These calculated values have been blurred a little, so none is exact.

In this work, the E_bind (isolated defects minus complex) for neutral defects for a P–O defect pair (P_Si–O_i) in α-quartz SiO2 (P3_221, No. 154) at the approximate HSE level is about 3.6 eV.
In approximate r²SCAN+rVV10 with HSE06 band edges, the VBM of the bottom layer relative to the top layer associated with Mo0.75W0.25Te2 on WTeSe (remark: this method failed a lab check: barrier for holes) is about 0.24 eV.
Approximate HSE puts the E_c − ε(0/3-) for F on O's site next to a vacancy of Zr in monoclinic ZrO2 (P21/c) (remark: the host may rearrange around F_O–v_Zr(0); F_O–v_Zr can rearrange into a lower defect) at 3.7 eV.
System: interstitial Li (Li_i) diffusion in θ-Al2O3 (1+ charge state); functional: approximate r²SCAN; activation barrier for migration along the (2 0 -1) plane (upper bound): about 1.16 eV.
Within the approximate dielectric-dependent hybrid + SOC approximation, the CBM of the second layer relative to the first layer for β-AlGaO3/β-Ga2O3 on β-Ga2O3(010) takes the value about -1.06 eV.
The table lists the approximate r²SCAN change in the band offsets of Al0.25Ga0.75As relative to GaAs for nitrogen occupying the arsenic site at the boundary between the Al0.25Ga0.75As layer and the underlying GaAs(001) (0.78·10¹⁴ at./cm²) as 0.01 eV.
At the approximate r²SCAN+rVV10 level, the W_sep for L12 ThRh3 (100) on t-ZrO2 (001) (remark: this method failed a lab check: work of separation) is 1.63 J/m².
Approximate HSE predicts the metastable ε(0/-) − E_v for a La–P defect pair (La_Zr–P_Si) in zircon (ZrSiO4) to be about 6.14 eV.
The CBM of the top layer relative to the bottom layer for WS2 on HgI2, according to approximate r²SCAN+rVV10 with HSE06 band edges, is about 0.24 eV.
Within the approximate PBE0 approximation, the E_bind (isolated defects minus complex) for (Hf_La–N_O) (q = +6) formed from Hf_La (q = +1) + N_O (q = +5) for Hf on La's site next to N on O's site in hexagonal La2O3 (P-3m1) (remark: the host may rearrange around Hf_La–N_O(+6); Hf_La–N_O(+6) may not be converged; the host may rearrange around N_O(+5); N_O(+5) may not be converged) takes the value 0.6 eV.
Note on a N–N defect pair (N_O–N_O) in hexagonal La2O3 (P-3m1, No. 164) (remark: the host may rearrange around N_O–N_O(+8); N_O–N_O(+8) may not be converged; a level of N_O–N_O may be missing): metastable ε(8+/7+) − E_v with approximate HSE is about 0.97 eV.
The table lists the approximate HSE E_bind (isolated defects minus complex) for neutral defects for a N–vacancy defect pair (N_O–V_O) in beta-Ga2O3 as about 0.38 eV.
As for antimony occupying the nitrogen site at the boundary between the AlN layer and the underlying GaN(0001) (2.85·10¹⁴ at./cm²), the bulk-to-interface segregation energy ΔE_seg (AlN bulk reference) with approximate HSE comes out at about -1.78 eV.
Checked the approximate HSE partition energy in Al0.5Ga0.5As relative to GaAs for Mg in place of Al or Ga at the interface of Al0.5Ga0.5As on GaAs(001) (1.56×10¹⁴ per cm²) and got about 0.1 eV.
